## orthorhombic B3H15BrN3Cl2 (space group Cmc2_1), T = 300 K
ML-r²SCAN+rVV10 results
isotopically pure κph: 1.06 W/m-K

## LaSmTa2O8 (space group C2), at 300 K
ML-r²SCAN+U results
isotopically pure κph: 3.3 W/m-K

## CuRuO3 (space group P-1), at 300 K
ML-r2SCAN results
isotopically pure κph: 13.6 W/m-K

## orthorhombic Ba3InAs3 (space group Cmce), T = 300 K
ML-r²SCAN+rVV10 results
isotopically pure κph: 1.00 W/m-K

## monoclinic Ra2SrAl2O6 (space group P2_1/c), T = 300 K
ML-r2SCAN results
isotopically pure κph: 1.37 W/m-K

## monoclinic Lu2Al3Ga9Rh4O27 (space group P2), temperature: 300
ML-r2SCAN results
κL (avg., isotopically pure, 300 K, r2SCAN-BTE): 9.8 W/m-K

## CsZnO (space group Cmcm), at 300 K
ML-r²SCAN+rVV10 results
isotopically pure κph: 1.45 W/m-K

## cubic RbSrGeNbO6 (space group F-43m), temperature: 300
ML-r2SCAN results
κL (avg., isotopically pure, 300 K, r2SCAN-BTE): 8.1 W/m-K